Surrogate-model predictions

Formula & Method & Remark & Result \\
\hline
BeS(111)B/RbHoO$_2$(0001) junction & estimated r2SCAN+rVV10 & - & work of separation (WoS) 0.35 J/m^2 \\
Rb$_2$PtS$_2$(001)/SrTe(100) junction & estimated r2SCAN+rVV10 & - & work of separation (WoS) 0.23 J/m^2 \\
MnAs(10$\bar{1}$0)/Rb$_3$AuO(110) junction & estimated r2SCAN+rVV10 & this method failed a lab check: work of separation & work of separation (WoS) 0.51 J/m^2 \\
V(110) on Mo-ended MoB2(0001) (rhombohedral MoB2 structure) & estimated r2SCAN+rVV10 & this method has passed no lab check, and failed one on pairs that react & interfacial cleavage energy 5.1 J/m^2 \\
film of Rh(111) on Nb-terminated Nb$_2$AlC(0001) (211 MAX structure) & estimated r2SCAN+rVV10 & this method has passed no lab check, and failed one on pairs that react & interfacial cleavage energy 6.07 J/m^2 \\
Pm-3m Cu3Au(110) on I-42m NiSi3P4(100) & estimated r2SCAN+rVV10 & this method failed a lab check: work of separation & work of separation (WoS) 2.01 J/m^2 \\
CaWO$_4$(001)/hexagonal BN(0001) junction & estimated r2SCAN+rVV10 & - & work of separation (WoS) 0.34 J/m^2 \\
P6/mmm NbB2(0001) on Pm-3m YMg(110) & estimated r2SCAN+rVV10 & - & work of separation (WoS) 4.06 J/m^2 \\
Fm-3m Rh2P(110) on Pnma LaRhO3(100) & estimated r2SCAN+rVV10 & this method failed a lab check: work of separation & work of separation (WoS) 2.14 J/m^2 \\
Pt$_5$Se$_4$(001)/CdTe(110) junction & estimated r2SCAN+rVV10 & this method failed a lab check: work of separation & work of separation (WoS) 0.77 J/m^2 \\
SrRuO$_3$(010)/SrTiO$_3$(100) junction & estimated r2SCAN+rVV10 & this method failed a lab check: work of separation & work of separation (WoS) 3.08 J/m^2 \\
Al(001) on V-ended VB2(0001) (aluminium diboride structure) & estimated r2SCAN+rVV10 & this method has passed no lab check, and failed one on pairs that react & interfacial cleavage energy 4.35 J/m^2 \\
Rh(111)/YbSi$_2$(10$\bar{1}$1) junction & estimated r2SCAN+rVV10 & - & work of separation (WoS) 3.81 J/m^2 \\
Ir(001) on YB-ended YB2(11−21) (aluminium diboride structure) & estimated r2SCAN+rVV10 & this method has passed no lab check, and failed one on pairs that react & interfacial cleavage energy 5.07 J/m^2 \\
Ra(110)/CdTe(110) junction & estimated r2SCAN+rVV10 & this method failed a lab check: work of separation & work of separation (WoS) 1.06 J/m^2 \\
P63/mmc Zr2InN(0001) on Pm-3m NiAl(110) & estimated r2SCAN+rVV10 & - & work of separation (WoS) 4.07 J/m^2 \\